CuGe2Sb3 (Pmmn) by ML-DFT-PBEsol -> shear elastic modulus 27.1 GPa
Co5Sc2SiB2 (P4/mbm) by ML-DFT (r2SCAN) (remark: without LO-TO splitting) -> highest optical phonon frequency at Γ 587 1/cm
La3Ga2HgRu2 (C2), (001) surface by ML-DFT (r2SCAN) -> surface formation energy 0.84 J/m²
Ge0.5Si0.5/Sn0.09375Ge0.90625 interface on a (001) Si substrate by ML-HSE06 with spin–orbit coupling (remark: this method failed a lab check) -> conduction band lineup (second layer measured from the first layer) 0.11 eV
Ge2ON2 (Cmc2_1), Al_Ge defect by ML-r2SCAN with HSE06 band edges (remark: further charges may be stable) -> acceptor level (-/0) above E_v 1.38 eV
Ag0.5K0.5SbO3/sodium antimonate interface on a (001) SrTiO3 substrate by an ML model of a dielectric-dependent hybrid with spin–orbit coupling (remark: this method failed a lab check) -> conduction band lineup (second layer measured from the first layer) 0.99 eV
RuKCs2F6 (P4_322), (110)-oriented surface by ML-DFT (r2SCAN) -> ionization energy 3.25 eV
yttrium dihydride on a gallium nitride (10-10) substrate by ML-r2SCAN with HSE06 band edges (remark: this method failed a lab check) -> Φ_Bn 0.78 eV
Cd0.5625Hg0.4375S/GaSb0.625As0.375 interface on a (001) InP substrate by ML-HSE06 with spin–orbit coupling (remark: this method failed a lab check) -> valence band lineup (first layer measured from the second layer) -1.41 eV
Pd8NiZn3Al12 (P4_2/mmc) by ML-DFT (r2SCAN) -> ΔE_f -0.63 eV/atom
amorphous hafnium lanthanum silicon oxide (Hf0.44La0.33Si0.23O1.835) by ML-DFT (r2SCAN) (remark: a learned potential made the glass) -> low-frequency dielectric constant 16.9
CuMnCaP2 (I-4m2) by ML-DFT (r2SCAN) -> shear elastic modulus 37.5 GPa